Estimates, from a fitted model

The ML-estimated polycrystalline bulk modulus of TaTe at room temperature is 78 GPa.

Caption: P2S3 unit cell. ML-estimated modulus of compression: 11.7 gigapascals.

Na2Mg(RuS3)2 is associated with an ML-estimated bulk modulus K of 29.1 GPa.

Chapter 3 focuses on MgH2SeO5, with an ML-estimated bulk modulus K of 48.1 GPa.

strontium calcium tin fluoride (SrCaSnF8) is characterized by an ML-estimated bulk modulus B of 29 GPa.